Values estimated by a neural network:

Ca2Zn3FeO6 (Cm, monoclinic) / ML-HSE06 / predicted energy band gap 1.7 eV
Sr3NiNb2O9 (P-3m1, trigonal) / ML-r2SCAN+U (remark: without LO-TO splitting) / highest-frequency Γ mode without LO–TO splitting 859 cm-1
film of GaN(11-20) [P63mc] on InP(100) [F-43m], coincidence cell 2 / ML-r2SCAN+rVV10 with HSE06 band edges / E_v(GaN) - E_v(InP) -0.9 eV
PdSe2 monolayer supported on IrTe2 / ML-r2SCAN+rVV10 / work per unit area to rigidly separate the interface 0.3 J/m2
ZrNiPd (Imm2) / ML-r²SCAN / ħω_p 4.0 eV
Zn2Ge3O8 (P4332, cubic) / ML-r²SCAN / static dielectric constant ε_0 9
SrO(100) [Fm-3m] with a BaS(100) [Fm-3m] overlayer / ML-r2SCAN+rVV10 (remark: this method failed a lab check) / work of separation W_sep 0.5 J/m2
Hg0.1875Mg0.8125Se0.5625Te0.4375/In0.0625Al0.9375As0.125Sb0.875, (110) orientation, at the in-plane lattice constant of GaSb / ML-HSE06 + spin-orbit coupling (remark: this method failed a lab check) / E_v(Hg0.1875Mg0.8125Se0.5625Te0.4375) - E_v(In0.0625Al0.9375As0.125Sb0.875) -1.2 eV
CuCoSc2O5 (P3m1, trigonal), scandium–cobalt anti-site defect pair, charge: 0 / ML-r2SCAN+U / formation energy of a close antisite pair 0.1 eV
TiV4C (I4/mmm, tetragonal), (001)-oriented surface / ML-RPBE / RPBE E_ad(CO) -3.2 eV
LaSm3U2InIr2 (P4/mbm, tetragonal), (110)-oriented surface / ML-r²SCAN / vacuum work function 3.0 eV
MgZr4Pd (P4/mmm) / ML-r2SCAN, quasi-harmonic to first order / r2SCAN-calculated average linear thermal expansivity at T = 300 K 9 10⁻⁶/K
K2Sb (P4/nmm, tetragonal), potassium–antimony anti-site defect pair, charge: 0 / ML-r²SCAN / formation energy of a close antisite pair 1.9 eV
C12H16Te2 (P21), C vacancy / an ML model of the study of a defect (r2SCAN+rVV10, against HSE06's band edges) (remark: further charges may be stable) / formation energy of the defect with the Fermi level at mid-gap, under growth conditions that favour it 0.6 eV
Rb2UO4 (I4/mmm) / ML-r²SCAN / static dielectric constant ε_0 11
Ga3Zr on amorphous Al2O3 / ML-r²SCAN (remark: a learned potential made the glass; this method failed a lab check) / effective work function of the metal on the dielectric 4.0 eV
Sr2CeZnS5 (Cmc21, orthorhombic), (310)-oriented surface / ML-r²SCAN / ionisation energy 5.2 eV
Sc2S3 (P-1, triclinic), F(S) defect, in the growth that favours it most / ML-r2SCAN with HSE06 band edges (remark: further charges may be stable) / ΔH_f (E_F = E_VBM + E_g/2) 0.3 eV
melt-quenched amorphous Zr61Fe39 / ML-r²SCAN (remark: a learned potential made the glass; the modulus is about 15% above a fully relaxed glass's) / Young's modulus of elasticity 73 GPa
Pb0.5Ca0.5HfO3/BiIn0.25Ga0.75O3, (001) orientation, at the in-plane lattice constant of Ba0.5Pb0.5SnO3 / an ML model of a dielectric-dependent hybrid + spin-orbit coupling (remark: this method failed a lab check) / E_v(Ca0.5Pb0.5HfO3) - E_v(BiGa0.75In0.25O3) 0.1 eV
film of ZrAl3 on diamond(111) / ML-r2SCAN with HSE06 band edges (remark: this method failed a lab check) / barrier height Φ_Bn 4.2 eV
SrBr2(H2O)2 bilayer / ML-r2SCAN+rVV10 (remark: this method failed a lab check) / ideal work of separation 0.47 J/m2
Zr5C3Bi2 (R-3m, rhombohedral) / ML-r²SCAN / B_0 139 GPa
La2Zr5O13 (P21/c, monoclinic) / ML-r²SCAN / B_0 153 GPa